Output of a DFT surrogate for real and hypothetical materials.

Calculations on CrO6P2 (I4/mmm, no. 139) with ML-HSE06 yield a high-frequency dielectric constant ε_∞ of 2.6.

Calculations on Se-Te-Sb-Ga glass (33 at.% Te, 19 at.% Sb and 6 at.% Ga, balance Se) with ML-r²SCAN+D3 (remark: a learned potential made the glass) yield a formation energy of -0.1 eV/atom.

With ML-HSE06, we obtain for AlH12N3O2Pt10 (Pc, no. 7) an estimated electronic band gap of 0.0 eV.

With ML-r²SCAN+rVV10, we obtain for Al2MgP4Si (P21, no. 4) an effective mass (holes) of 0.7 mₑ.

Calculations on Al3Mo4W8C9 (P-1) with ML-LDA yield an estimated electronic band gap of 0.0 eV.

Calculations on intermetallic W3GaAl2 (Cmmm, no. 65) with ML-r2SCAN yield an estimated electronic band gap of 0.0 eV.

Calculations on PtSi on 4H-SiC(0001) with ML-r2SCAN yield an interfacial energy σ of 1.3 J m-2.

Calculations on amorphous Ge10Si16S55Te19 with ML-r²SCAN with HSE06's shift (remark: a learned potential made the glass; this method failed a lab check) yield an estimated optical gap E_opt from Tauc extrapolation of 1.4 eV.

Calculations on amorphous Y2O3/Ge7Sn with ML-r²SCAN with hybrid band edges (remark: a learned potential made the glass; this method failed a lab check) yield a conduction band discontinuity (Y2O3 relative to Ge7Sn) of 2.8 eV.

With ML-r²SCAN+rVV10, we obtain for zirconium barium oxide glass (Zr0.73Ba0.27O1.73) (remark: a learned potential made the glass) a mass per unit volume of 5.3 g/cm^3.

Calculations on the barium titanium molybdenum oxide Ba2TiMoO6 (P63/mmc, no. 194) with ML-r2SCAN yield an electron-phonon resistivity at 300 K of 58 uOhm cm.

Calculations on the (10-2) surface of Mg2P2Se6 (C2/m) (from the bulk band edges) with ML-r²SCAN+rVV10 yield a VBM depth below vacuum of 6.0 eV.

With ML-r²SCAN+rVV10 with HSE06 band edges, we obtain for the Ba4Ta2O9(0001) (P63/m)/Cd2GeAs4(100) (Pnma) interface a valence band offset (Ba4Ta2O9 relative to Cd2GeAs4) of -2.1 eV.

Calculations on amorphous La51Al39As10 oxide with ML-r2SCAN (remark: a learned potential made the glass) yield a formation energy of -3.3 eV/atom.

With ML-r²SCAN+rVV10, we obtain for silicon germanium aluminum oxide glass (Si0.59Ge0.28Al0.13O1.935) (remark: a learned potential made the glass) a mass per unit volume of 2.7 g/cm^3.

Calculations on double-layer CuSe with ML-r²SCAN+rVV10 (remark: this method failed a lab check) yield a work of separation of 0.37 J m-2.

Calculations on the K0.5Ag0.5TaO3/BaTiO3 interface (substrate: GdScO3(001)) with an ML model of a dielectric-dependent hybrid with spin–orbit coupling (remark: this method failed a lab check) yield a valence band offset (K0.5Ag0.5TaO3 relative to BaTiO3) of -0.1 eV.

With ML-r²SCAN+rVV10 with HSE06 band edges, we obtain for the NaBr(100) (Fm-3m)/Al2O3(0001) (R-3c) interface a valence band offset (NaBr relative to Al2O3) of 0.7 eV.

Calculations on the B4IrO14Pt3(123) surface (Pmc21, no. 26) with ML-r2SCAN yield an E_surf of 1.3 J m-2.

With ML-r²SCAN+rVV10, we obtain for the RuAl(110)/SnS monolayer contact an unrelaxed separation energy per unit area of 2.5 J m-2.

Calculations on Sr2Zn3F10 (C2/m) with ML-HSE06 yield an estimated electronic band gap of 6.9 eV.

Calculations on a (110)-oriented surface of potassium sodium lithium arsenide KNaLiAs (Pmn21, no. 31) with ML-r²SCAN+rVV10 yield a VBM depth below vacuum of 2.4 eV.

Calculations on Ba2CdO7Si2 (P-421m, no. 113) with ML-r2SCAN (remark: without LO-TO splitting) yield an ω_max(Γ) of 991 cm⁻¹.

Calculations on the (132) surface of Sn3C2O (C2/m) with ML-r2SCAN yield an E_surf of 0.6 J m-2.